| Formula | Space group | Case | Theory | Electron work function [eV] |
|---|---|---|---|---|
| Dy3ZrN4 | Cmmm | (010) surface | ML-r2SCAN+rVV10 | 1.88 |